Surrogate-model predictions

polar orthorhombic HfO2, As on O's site next to Ta on Hf's site; ML-estimated HSE06; complex binding energy, As_O(-1) + Ta_Hf(-1) → As_O–Ta_Hf(-2): 0.7 eV
baddeleyite (ZrO2), F_i defect adjacent to substitutional Ba on the Zr site; surrogate HSE06; charge-conserving binding energy for Ba_Zr(-2) + F_i(-1) → Ba_Zr–F_i(-3): 0.47 eV
α-Al2O3 (space group R-3c), complex of Mg in place of one Al atom and W replacing an Al atom; surrogate HSE06; fixed-charge binding energy (q = +1): 0.92 eV
low quartz (SiO2), C_Si substitution next to Te substituting for O; estimated HSE06; reaction energy gain for C_Si(0) + Te_O(0) → C_Si–Te_O(0): 1.73 eV